# Output of a DFT surrogate (not simulated directly)

ML-r2SCAN run on Ni2RuRh3 in Fddd, No. 70 finished: transverse contraction ratio = 0.286
ML-r2SCAN+U run on CeCu3Mn4S12 in Im-3, No. 204 finished: transverse contraction ratio = 0.302
ML-r2SCAN run on Sr2Ba4La in P3m1 finished: transverse contraction ratio = 0.249
ML-r2SCAN run on WSi in Cmcm, No. 63 finished: transverse contraction ratio = 0.270
ML-r2SCAN run on Ba3Ag2Au4La2 in R3m, No. 160 finished: transverse contraction ratio = 0.361
ML-r2SCAN run on ZrMn4Ni15 in P4/mmm, No. 123 finished: transverse contraction ratio = 0.284
ML-r2SCAN run on TiHfPdAu in P4mm, No. 99 finished: transverse contraction ratio = 0.311
ML-r2SCAN run on La2Nb2CuNi3C2 in Cmcm, No. 63 finished: transverse contraction ratio = 0.326
ML-r2SCAN run on Pd2PtAg6 in C2/m, No. 12 finished: transverse contraction ratio = 0.367
ML-r2SCAN run on EuTa7PO18 in P-1, No. 2 finished: transverse contraction ratio = 0.305
ML-r2SCAN run on Ti5TaCo4 in P4/mmm, No. 123 finished: transverse contraction ratio = 0.290
ML-r2SCAN run on Zr4InSnN2 in P-6m2, No. 187 finished: transverse contraction ratio = 0.264